Machine-learning estimates, not calculations

* cubic boron monoarsenide, boron-manganese pair (B_As–Mnᵢ): estimated hybrid DFT (HSE06) binding energy (positive if they attract) (between neutral defects) 2.89 eV
* zinc-blende ZnSe, complex formed by Li replacing Zn and K replacing Zn: ML-estimated hybrid DFT (HSE06) binding energy (positive if they attract) (K_Zn(-1) + Li_Zn(-1) → K_Zn–Li_Zn(-2)) -0.3 eV